# Learned estimates of DFT results for possibly hypothetical materials (not calculations)

With ML-r²SCAN, we obtain for PtScSi2 [#62] a solar absorptance of an opaque sample of 49.7 %.

Calculations on Y2B4Pd2Ru3W3 [#148] with ML-r²SCAN yield an imaginary part of the interband dielectric function at 1.25 eV of 34.2.